| Formula | Space group | Method | Remark | Result |
|---|---|---|---|---|
| HoNbRh2Sb2 | C2/c | ML-r²SCAN + spin-orbit coupling | 4f levels left out | r2SCAN+SOC band gap 0.80 eV |
| W4O10(VO4) | Immm | ML-r²SCAN+U | - | spin polarisation of the current 81 % |
| C12H25NO13 | P1 | ML-r²SCAN | - | F_vib including zero-point energy at 50 K 208.4 meV atom⁻¹ |
| Fm-3m PbSe(110) with a P-4m2 InGaAs2(112) [zincblende (110)] overlayer | - | ML-r²SCAN+rVV10 with HSE06 band edges | - | conduction band offset (film relative to the substrate) 0.47 eV |
| SrAu3Zn2 | Cmcm | ML-r²SCAN | - | minimum plasma frequency 3.59 eV |
| Nb3TeF7 | P3m1 | ML-r²SCAN + spin-orbit coupling | - | valence-band spin-splitting coefficient α 0.0907 eV Å |
| BaRu(NH3)6(BrO4)2Br2 | R-3 | ML-r²SCAN+rVV10 | - | estimated band-gap deformation potential dE_g/d ln V -0.22 eV |
| BaMg6MnNi10P5 | P4/nmm | ML-r²SCAN | - | ρ·λ 22.6 ×10⁻¹⁶ Ω m² |
| Zn3Sn2S2 | R-3m | ML-r²SCAN | - | largest phonon DOS gap 28 cm⁻¹ |
| La4AlZn15In2P2 | Pmmm | ML-r²SCAN | - | mean interband ε″ (800–2500 nm) 43.2 |
| Sc2MnFeRuPt6 | R-3m | ML-r²SCAN | - | volume per atom 15.9 Å³/atom |
| Ti2V3Ni9AgS16 | R-3m | ML-r²SCAN | - | ρ·λ 85 ×10⁻¹⁶ Ω m² |